Surrogate-model predictions

formula & method & remark & result \\
\hline
CoSi$_{2}$(111) with a Pb(001) overlayer & surrogate r²SCAN+rVV10 & this method has passed no lab check, and failed one on pairs that react & ideal work of separation (W$_{sep}$) 1.7 J/m2 \\
Ba$_{3}$P$_{4}$(110)/InN(11$\bar{2}$0) & surrogate r²SCAN+rVV10 & - & separation work 1.1 J/m2 \\
I-43d Cu15Si4(100) on Immm V3B4(001) & surrogate r²SCAN+rVV10 & - & separation work 4 J/m2 \\
graphite-structured C(0001) with a La(111) overlayer & surrogate r²SCAN+rVV10 & this method failed its lab check & ideal work of separation (W$_{sep}$) 0.8 J/m2 \\